Rough figures, taken from calculations and perturbed at random

Formula  Symmetry  Case  Theory  Remark  Result
HfZrO4  Pc  Al migration by the interstitial mechanism, ordered ferroelectric, charge +3  approximate r2SCAN  -  E_mig along [1 0 0] 2.24 eV
zincblende zinc telluride  -  Au interstitial migration, q = +1  approximate r2SCAN  The lowest form's or the saddle's largest moves, in the smaller cell and then in HSE06, add up to over 0.8 Å, so HSE06's value is less sure  migration energy (Em) for three-dimensional transport 0.23 eV